{"compound": "PbSnO3/BaTiO3 on KNbO3(001)", "method": "an ML model of a dielectric-dependent hybrid + SOC", "remark": "this method failed a lab check", "valence-band offset (PbSnO3 minus BaTiO3) [eV]": 0.2}
{"compound": "interface of Ba0.5Pb0.5Hf0.75Sn0.25O3 with PbSnO3 grown on Ba0.5Pb0.5Hf0.75Sn0.25O3(001)", "method": "an ML model of a dielectric-dependent hybrid + SOC", "remark": "this method failed a lab check", "valence-band offset (Ba0.5Pb0.5Hf0.75Sn0.25O3 minus PbSnO3) [eV]": -0.2}